Approximate values: calculated results with some random noise added.

Modelling a Σ5(310) GB in Mo with B substituted at the compressed site with approximate r²SCAN, one finds that the ΔE_seg per defect is about -3.59 eV.
Result for a Σ3(111) grain boundary in Rh with P for its roomy atom and P for its tight atom, in a 2-fold cell, approximate r²SCAN level, ΔE_seg per defect: -0.90 eV.
Entry for a Σ3(111) grain boundary in Cu with O in hole 3, in a 3-fold cell: approximate r2SCAN (Ansatz, relaxing) ΔE_seg per defect = about 0.05 eV.
For the ΔE_seg per defect of a Σ11(113) grain boundary in Ir with substitutional P at the loose site, approximate r2SCAN (VASP, on a learned potential's structure, coarse mesh) yields -1.86 eV.
If approximate r²SCAN is used for the W Σ9(114) GB + C (interstitial, site 1), the resulting ΔE_seg per defect is about -2.61 eV.
According to approximate r2SCAN (Ansatz, on a learned potential's structure, grain ang: 14, mesh ang: 32, relaxed ang: 10), the ΔE_seg per defect for a Σ5(210) boundary in molybdenum modeled in a 2-fold cell with a roomy-site vacancy plus O and S interstitials at sites 1 and 2 respectively equals -1.87 eV.
With exchange and correlation described by approximate r²SCAN, the ΔE_seg per defect for a (10-11) grain boundary in ruthenium with sulfur replacing the host atom at the compressed site is about -1.23 eV.
The approximate r2SCAN (Ansatz, on a learned potential's structure, coarse mesh) data give the ΔE_seg per defect for the C-decorated (20-21) grain boundary of Ru (interstitial site no. 1) as -1.48 eV.
The approximate r²SCAN number for the ΔE_seg per defect of the O-doped Cu Σ3(110) twist GB (interstitial site 1) is -0.8 eV.
In the case of the Cl-doped W Σ19(116) grain boundary (large-volume substitutional site), the ΔE_seg per defect from approximate r2SCAN (Ansatz, on a learned potential's structure, grain ang: 15, mesh ang: 32, relaxed ang: 10) is about -3.22 eV.
Within approximate r2SCAN (Ansatz, on a learned potential's structure, mesh ang: 32), the ΔE_seg per defect for the tungsten Σ11(332) boundary hosting oxygen in interstitial void no. 3 comes to about -3.32 eV.
For reference, the approximate r²SCAN ΔE_seg per defect for a (10-13) grain boundary in Ru with C for its roomy atom is about 1.28 eV.
Note that the approximate LDA (VASP, on a learned potential's structure) ΔE_seg per defect for a Σ7(123) grain boundary in Mo with its tight atom taken out, in a 2-fold cell is about -1.8 eV.
The approximate r2SCAN (VASP, on a learned potential's structure, mesh ang: 24, spin orbit: True) result for the ΔE_seg per defect of the Σ5(310) GB of Ir with the loose-site Ir atom replaced by S is about -2.0 eV.
In the case of a Σ3(111) grain boundary in Cu, second form, with C in hole 1 and its roomy atom taken out and O for its tight atom, in a 4-fold cell, the ΔE_seg per defect from approximate r2SCAN (Ansatz, on a learned potential's structure, mesh ang: 32) is about -0.3 eV.
Note that the approximate r2SCAN (Ansatz, on a learned potential's structure, mesh ang: 32) ΔE_seg per defect for a Σ19(116) grain boundary in W with B in hole 1 and B in hole 2 is about -3.02 eV.
If approximate r²SCAN is used for a Σ5(310) grain boundary in Ir with P in hole 1, the resulting ΔE_seg per defect is -2.40 eV.
Entry for a Σ7 (111) twist boundary in copper with the atom at its largest-volume site removed: approximate r²SCAN ΔE_seg per defect = about -0.4 eV.
